# Estimates from a network trained on simulations for materials that may not exist

Formula	Space group	System	Theory	E_surf [J m⁻²]
Li2HgSiSe4	Pc	(230) surface	ML-r2SCAN+rVV10	0.4
AsMnTe(11-2) surface	P2_1/c	-	ML-r²SCAN	0.4
BiNaSe2(100) surface	Fd-3m	-	ML-r²SCAN	0.3
Ti4NaN5	I4/m	(310) surface	ML-r²SCAN	1.1